* C11H18RhNO5 (P2_1): ML-r²SCAN+rVV10 mean electron mass 12 m_e
* GaAs1−xSbx (x = 0.5)/GaP heterojunction, coherently strained to (001)-oriented InP: ML-HSE06 + spin-orbit coupling (remark: this method failed a lab check) hole barrier from the first layer into the second 0.4 eV
* DyO4Ru (Pc): ML-HSE06 electronic permittivity 7.2
* Hf3O8Po (R-3m), (0001) surface plane: ML-r2SCAN ionization energy 6.0 eV
* a-As48Ge16Te36: ML-r²SCAN+rVV10 (remark: a learned potential made the glass) density 5.2 g/cm³
* PtTe deposited on GaSb(110): ML-r²SCAN with HSE06 band edges (remark: this method failed a lab check) electron barrier 0.5 eV
* RuSbS (P21/c), (100) surface: ML-r²SCAN+rVV10 ionization energy 5.0 eV
* Be2GaGe2N5 (P2_1), Ru replacing Ge: an ML model of the study of a defect (r²SCAN, against HSE06's band edges) (remark: further charges may be stable) defect's formation energy in mid-gap, under the growth that favours it 3.9 eV